# Surrogate-model predictions for real and hypothetical materials

ML-r2SCAN+SOC run on CaLu2O4 (space group Fd-3m) finished: r2SCAN Eg w/ SOC = 4.2 eV